Surrogate-model predictions

As2O5(100) deposited on ZnGa2O4(100)
functional: estimated r²SCAN+rVV10
work of separation: 1.73 J/m²

NbIr(101) deposited on hexagonal Co(10-10)
functional: estimated r²SCAN+rVV10
work of separation: 4.52 J/m²